Rough figures, taken from calculations and perturbed at random

When Al_{Hf}–Al_{Hf} in o-hafnium oxide (space group Pca2_1, #29) is calculated with approximate HSE06, the binding energy of the complex (n-type limit, E_F = E_c, isolated defects minus complex) is -0.03 eV.